Neural-network predictions.

When SrNb20Ga7Rh3 [Pn-3] is calculated with ML-r2SCAN meta-GGA, the G is 73 GPa.

We ran ML-r2SCAN meta-GGA on HoZrCo4 [No. 216] and found that its G is 49 GPa.